Estimates, from a fitted model

compound | ML-estimated heat conductivity [W/(cm K)]
Al2Ti2O7 0.045
PtBr2 0.038
RuIn2.8Zn0.2 0.063
Sr3Al4O9 0.030
HfTe1.77S0.23 0.018
Zn4ErB3O10 0.033
Y6CrO12 (R-3) 0.033
AlKSn (P4/nmm) 0.034
Mg0.2Zn0.8Se 0.044
MgBrCl 0.025
FeZnTe2 0.044
Rb2Na3VSe5 0.0067
CoNi3I9 0.013
Ca2Ag4As3 0.026
LiYSe2 0.026
Cd0.07Zn0.93Te (F-43m) 0.057